Formula	Symmetry	Functional	Plasma frequency ωp [eV]
Mg5Pd6Pt	No. 71	ML-DFT-r2SCAN	4.74
Zr7Sc3Ti3N13	No. 111	ML-DFT-r2SCAN	5.34